formula & symmetry & theory & remark & predicted electronic band gap [eV] \\
\hline
TlGeBr3 & R3m & ML-r2SCAN+rVV10 & - & 1.3 \\
Ba2AlTe4 & P21/m & ML-r2SCAN+rVV10 & - & 0.0 \\
Y3Bi2Te & Immm & ML-DFT (r2SCAN) & - & 0.0 \\
Cs3VO2(TeO4)2 & P21 & ML-DFT (r2SCAN) & - & 3.1 \\
C13H10O3S4 & P-1 & ML-r2SCAN+rVV10 & - & 1.4 \\
RbNbB2O6 & Pmn21 & ML-TASK & - & 4.3 \\
Sr11CaV24O72 & Pm & ML-DFT (r2SCAN) & - & 3.0 \\
Nd2GaAg & Pmc21 & ML-DFT-PBEsol & 4f levels left out & 0.0 \\
NbCo2Ni14S8 & P-43m & ML-DFT (r2SCAN) & - & 0.0 \\
SrPtPdZn & Pmmm & ML-DFT (r2SCAN) & - & 0.0 \\
Li11Y6Si4C18 & I4/mmm & ML-r2SCAN+rVV10 & - & 0.0 \\
Sc5PtRh2 & I4/mcm & ML-DFT (r2SCAN) & - & 0.0 \\